Crystal  Symmetry  Method  Remark  Result
crystalline PtN on an amorphous HfO2 substrate, interfacial oxygen 2 nm⁻²  -  ML-DFT-r2SCAN  a learned potential made the glass  unrelaxed work of separation 2.50 J/m²
La2SbO5F  P2_1/c  ML-DFT-r2SCAN  -  electronic permittivity 3.83
monolayer Sb2Te3 on NiAl(110)  -  ML-r2SCAN+rVV10 with HSE06 band edges  this method failed a lab check  electron barrier -0.26 eV
Tm2MgO4  Pbam  ML-DFT-r2SCAN  -  hole mass 2.24 m_e
Hf2NbMo6Se11  R-3  ML-DFT-r2SCAN  -  bulk modulus 78 GPa
Ca4V2Ag3S12  C2/m  ML-r2SCAN+rVV10  -  formation energy -1.20 eV/atom
CsRbTe  F-43m  ML-r2SCAN+rVV10  -  formation energy -1.19 eV/atom
La2IrPdCu(101) surface  P4/nmm  ML-DFT-r2SCAN  -  surface energy 1.01 J/m2
P63/mmc PdTe(10-10) on P63/m PrBr3(10-11)  -  ML-r2SCAN+rVV10  this method failed a lab check  work of separation 0.25 J/m²
Au(110)/GaSe monolayer  -  ML-r2SCAN+rVV10  -  unrelaxed work of separation 0.59 J/m²
LaYV3Fe3O13  C2  ML-DFT-r2SCAN  -  electronic permittivity by r2SCAN 7.96
amorphous Ni87Sr11P2  -  ML-DFT-r2SCAN  a learned potential made the glass  density 7.61 g/cm³